Surrogate-model predictions

Compound & Symmetry & System & Functional & E$_{bind}$ for (Li$_{Si}$-O$_{N}$) (q = 0) from Li$_{Si}$ (q = -1) + O$_{N}$ (q = +1) (positive = bound) [eV] \\
\hline
beta-silicon nitride & P6$_3$/m & Li$_{Si}$-O$_{N}$ complex & ML-predicted HSE06 & 2.21 \\